Predictions of a model fitted to DFT for known or invented materials (not calculations):

We ran ML-r²SCAN on Ba3NiTa2O9 (space group P-3m1) and found that its polaronic binding energy of a hole is 257 meV.